Machine-learning estimates, not calculations

Formula; Space group; Case; Functional; Remark; Result
silicon; -; Cd_Si with a neighbouring V_Si with charge 0; ML-r2SCAN; -; migration barrier 1.98 eV
ceria (CeO2); Fm-3m; substitutional Hf on the Ce site immediately neighbouring Al on the Ce sublattice; ML-estimated HSE06; shallow levels aren't counted; transition level above valence band (+1/-1) 0.97 eV
In0.5Ga0.5As, with In and Ga in alternate (001) planes (the real alloy is mostly random); -; Ti in place of one In atom next to the Ga vacancy; ML-predicted HSE06; -; fixed-charge binding energy for Ti_In(+1) + v_Ga(-2) → Ti_In–v_Ga(-1) 0.68 eV
diamond-cubic Ge; -; F replacing a Ge atom paired with O replacing a Ge atom; ML-estimated HSE06; -; binding energy of the pair in charge state +1 2.73 eV
β-Ga2O3; C2/m; C_Ga-Fe_Ga pair; surrogate HSE06; -; binding energy (positive if they attract) (C_Ga(+1) + Fe_Ga(0) → C_Ga–Fe_Ga(+1)) 0.13 eV
Hf0.5Zr0.5O2 in hafnia's polar orthorhombic form, with Hf and Zr in alternate (001) planes; -; Ta_Zr-Y_Hf pair; estimated HSE06; -; energy released by the reaction Ta_Zr(+1) + Y_Hf(-1) → Ta_Zr–Y_Hf(0) 0.24 eV
2H-WSe2; -; S on the Se sublattice immediately neighbouring one Ta atom in place of a host W atom; estimated HSE06; -; binding energy (positive if they attract) (S_Se(0) + Ta_W(-1) → S_Se–Ta_W(-1)) 0.02 eV
theta-Al2O3; C2/m; carbon substituting for oxygen next to indium at an aluminum site; ML-predicted HSE06; shallow levels aren't counted; thermodynamic 0/-1 level above the valence band 3.58 eV
3C-GaP; -; Be_Ga substitutional defect adjacent to Cu at a site normally held by Ga; ML-estimated HSE06; -; charge-conserving binding energy for Be_Ga(-1) + Cu_Ga(-2) → Be_Ga–Cu_Ga(-3) -0.67 eV
cubic Sc2O3; Ia-3; substitutional Cd on the Sc sublattice next to a Na atom at an interstitial site; estimated HSE06; -; binding energy, neutral complex from neutral partners 5.07 eV
zinc-blende GaAs; F-43m; Fe on Ga's site next to interstitial Mn; surrogate HSE06; shallow levels aren't counted; thermodynamic 0/-1 level above the valence band 1.23 eV
monoclinic ZrO2; -; Ba at a Zr site next to La in place of one Zr atom; estimated HSE06; shallow levels aren't counted; +1/0 thermodynamic level below the CBM 4.71 eV
cubic Y2O3; -; F substituting for O and the Se-on-O substitution side by side; ML-estimated HSE06; shallow levels aren't counted; location of ε(+5/+4) above the valence band edge 0.16 eV
rutile GeO2; P42/mnm; substitutional Zr on the Ge sublattice beside substitutional Al on the Ge sublattice; ML-estimated HSE06; shallow levels aren't counted; thermodynamic 0/-1 level above the valence band 0.33 eV
polar orthorhombic HfO2; -; Fe_i-K_i complex; ML-predicted HSE06; -; binding energy (positive if they attract) (Fe_i(+2) + K_i(+1) → Fe_i–K_i(+3)) -0.15 eV
CaF2; Fm-3m; mobile interstitial K in the +1 charge state, fluorite-type; ML-estimated HSE06; -; activation energy for migration 2.02 eV